Values estimated by a neural network (not first-principles results):

ML-r²SCAN+rVV10 with HSE06 band edges predicts that tetragonal TbAsO<sub>4</sub>(100) contacted by hexagonal Co(0001) (remark: this method failed a lab check; 4f levels left out) has a Schottky barrier to the conduction band of 1.71 eV.

ML-r²SCAN+rVV10 with HSE06 band edges predicts that Fd-3m YNi2(110) on Pm-3m Ca3PN(100), fit 3 (remark: this method failed a lab check) has a Schottky barrier to the conduction band of 0.85 eV.

ML-r²SCAN+rVV10 with HSE06 band edges predicts that cubic MgTe<sub>2</sub>(100) contacted by trigonal Ni<sub>2</sub>In<sub>3</sub>(0001) (remark: this method failed a lab check) has a Schottky barrier to the conduction band of 1.00 eV.

ML-r²SCAN+rVV10 with HSE06 band edges gives orthorhombic GdScO<sub>3</sub>(001) contacted by hexagonal Os(10-10) (remark: this method failed a lab check; 4f levels left out) a Schottky barrier to the conduction band of 3.26 eV.